These calculated values have been blurred a little, so none is exact

With approximate DFT-HSE06, we obtain for oxygen substituting for phosphorus next to oxygen substituting for phosphorus (OP–OP) in cubic GaP (remark: the host may rearrange around O_P–O_P(0)) a (0/2+) transition level below the conduction band of 1.33 eV.
With approximate DFT-HSE06, we obtain for C on O's site next to In on Hf's site in monoclinic HfO2 (space group P21/c) a pair binding energy (neutral pair from neutral constituents, positive means attraction) of 3.11 eV.
With approximate DFT-HSE06, we obtain for carbon substituting for silicon next to sulfur substituting for oxygen (CSi–SO) in quartz (SiO2) (space group No. 154) (remark: C_Si–S_O can rearrange into a lower defect) a pair binding energy (C_Si⁰ + S_O⁰ ⇌ (C_Si-S_O)⁰, positive means attraction) of 1.18 eV.
With approximate DFT-HSE06, we obtain for hafnium substituting for lanthanum (HfLa) in A-La2O3 a (1-/1+) transition level above the valence band of 4.92 eV.
With approximate DFT-r2SCAN, we obtain for zirconium diffusing interstitially in 4H-SiC (space group No. 186) (q = 0, unpaired electrons: 2) (remark: If the spin changes on the way, to 0 unpaired electrons, the barrier in r2SCAN could be as low as 1.45 eV; If the spin changes on the way, to 0 unpaired electrons, the barrier in HSE06 could be as low as 1.50 eV) a migration energy for two-dimensional diffusion in the (0 0 1) plane of 2.06 eV.
Calculations on Cl on Te's site next to P on Te's site in zinc-blende CdTe (space group F-43m) with approximate DFT-HSE06 (remark: the host may rearrange around Cl_Te–P_Te(+2); the host may rearrange around P_Te(+1)) yield a pair binding energy (Cl_Te¹⁺ + P_Te¹⁺ ⇌ (Cl_Te-P_Te)²⁺, positive means attraction) of 0.1 eV.
With approximate DFT-HSE06, we obtain for fluorine substituting for oxygen next to a native oxygen interstitial (F_O–O_i) in cubic Y2O3 (space group No. 206) (remark: the host may rearrange around F_O–O_i(+1)) a pair binding energy (F_O¹⁺ + O_i⁰ ⇌ (F_O-O_i)¹⁺, positive means attraction) of 0.26 eV.
With approximate DFT-r2SCAN, we obtain for diffusion of the Ti_Zn-V_Zn complex in zinc-blende ZnS (space group No. 216) (q = 0) a migration barrier for 3D percolation of 1.2 eV.
Calculations on antimony substituting for silicon next to tin substituting for germanium (SbSi–SnGe) in zinc-blende SiGe (ordered alloy structure) with approximate DFT-HSE06 (remark: Sn_Ge(0) can rearrange into a lower defect) yield a pair binding energy (Sb_Si¹⁺ + Sn_Ge⁰ ⇌ (Sb_Si-Sn_Ge)¹⁺, positive means attraction) of 0 eV.
Calculations on carbon diffusing interstitially in hexagonal BN (space group No. 194) (q = 0, unpaired electrons: 2) with approximate DFT-HSE06 yield a migration energy for two-dimensional diffusion in the (0 0 1) plane of 1.05 eV.
With approximate DFT-HSE06, we obtain for an arsenic–gallium divacancy (VAs–VGa) in zinc-blende GaAs (remark: v_As can rearrange into a lower defect; v_Ga can rearrange into a lower defect) a pair binding energy (E_F at the VBM, positive means attraction) of 2.23 eV.
Calculations on substitutional selenium next to an interstitial nickel atom (Se_Si–Ni_i) in diamond cubic Si with approximate DFT-HSE06 yield a (1+/2+) double donor level above the valence band of 0.77 eV.
Calculations on carbon substituting for oxygen next to zirconium substituting for gallium (CO–ZrGa) in β-Ga2O3 (space group No. 12) with approximate DFT-HSE06 (remark: C_O–Zr_Ga(+5) has rearranged away from the named sites; C_O–Zr_Ga(+5) may not be converged; C_O–Zr_Ga(+4) has rearranged away from the named sites; C_O–Zr_Ga(+4) may not be converged) yield a (4+/5+) transition level above the valence band of 2.07 eV.
With approximate DFT-HSE06, we obtain for lanthanum substituting for hafnium next to silicon substituting for hafnium (LaHf–SiHf) in HfZrO4 (space group No. 7) (ordered alloy structure) (remark: the host may rearrange around La_Hf–Si_Hf(+1); the host may rearrange around La_Hf–Si_Hf(+2)) a (1+/2+) double donor level above the valence band of 0.53 eV.
With approximate DFT-r2SCAN, we obtain for Sb migration by the interstitial mechanism in LaAlO3 (space group R-3c) (rhombohedral, charge +3) a migration barrier for 3D percolation of 2.04 eV.
Calculations on aluminum substituting for indium next to zinc substituting for indium (AlIn–ZnIn) in bixbyite In2O3 with approximate DFT-HSE06 yield a pair binding energy (neutral pair from neutral constituents, positive means attraction) of 0.25 eV.